To the reader: each result here is what a machine-learned model estimates the named functional would give, not a calculation or measurement. Some random noise has been added.

We report the surrogate r2SCAN work of separation (relaxed, with the impurity staying on whichever surface gives the lower energy) for the Ni(111)/rock salt-type VN(110) boundary decorated with 1.0e15 atoms/cm² of Cl (remark: not checked against measurements) as about 0.5 J/m².
The table lists the surrogate r2SCAN segregation energy per atom (most stable interface position minus a position inside the semiconductor) for substitutional B on the Ge site at the interface that Ge(110) forms with ZrGe2 (remark: an idealized interface) as -0.4 eV.
The short answer is that the surrogate r2SCAN segregation energy per dopant atom for substitutional As on the Si site at the junction of Rh2Sn and Si(111) (remark: an idealized interface) is -0.7 eV.
Going by surrogate r2SCAN, the segregation energy (final minus initial energy as the dopant leaves the semiconductor interior for the best interface site) for an extra Zn atom between lattice sites at the PtGe/Si(001) interface (remark: an idealized interface) should be -2.2 eV.
Estimated relaxed separation work for Pd(001) in contact with rock salt-type MgO(110) across an interface containing 4.0 atoms of H per square nanometre (remark: not checked against measurements) (surrogate r2SCAN): about 1.51 J/m².
The interstitial binding energy (relative to the existing neutral cluster and a distant neutral interstitial, positive if bound) that surrogate HSE06 assigns to a monovacancy with four C substituted in its first shell in silicon after capturing the Ag_i defect is about 3.8 eV.
Turning to the Be_Si substitutional defect at the boundary between Si(001) and a film of NiAs2 (remark: an idealized interface), the surrogate r2SCAN segregation energy (final minus initial energy as the dopant leaves the semiconductor interior for the best interface site) amounts to -1.3 eV.
Note that the surrogate r2SCAN interface segregation energy (referenced to the dopant inside the semiconductor, negative if the best interface site attracts it) for the Ta2Si/SiGe(001) interface with a single Te atom replacing Si (remark: an idealized interface) is about -1.8 eV.
In the case of Ag(111) on spinel-type MgAl2O4(001) with 7.7 H atoms per square nanometre between them (remark: this method failed a lab check: a work of adhesion's change between two substrates), the work of adhesion (energy per area to part the interface into relaxed surfaces, leaving the impurity where the energy is lower) from surrogate r2SCAN+rVV10 is about 0.59 J/m².
Modelling an interstitial vanadium atom where amorphous Sc0.9Hf0.1O1.55 meets Si(001) (remark: an idealized interface; a learned potential made the glass) with surrogate r2SCAN, one finds that the best-site segregation energy (interface minus semiconductor interior) is -0.59 eV.
The surrogate HSE06 value of the binding energy for Co on the Y sublattice adjacent to Ti on the Y sublattice in Y2O3 (Ia-3) (remark: all defects neutral) is about 0.7 eV.
Density functional theory with surrogate HSE06 puts the neutral complex binding energy for the Ba-on-Si substitution paired with Cd on the Si sublattice at nearest-neighbour distance in zircon, ZrSiO4 at about 0.9 eV.
The surrogate r2SCAN number for the work of separation of Ba(110) bonded to N-ended Ti3AlN(001) (antiperovskite structure) with 5.9e14 Al atoms per square centimetre in between (remark: not checked against measurements) is 1.7 J/m2.
In surrogate HSE06, the pair binding energy associated with a defect pair in SiGe, ordered as zinc blende (the real alloy is random) with Au on the Ge sublattice next to H on the Ge sublattice (remark: all defects neutral) is 0.8 eV.
In surrogate HSE06, the binding energy (drop in energy from two distant neutral defects to one neutral pair) associated with the Ba_Mo substitutional defect in the first coordination shell of an extra Li atom on the monolayer in monolayer MoSe2 is about 1.9 eV.
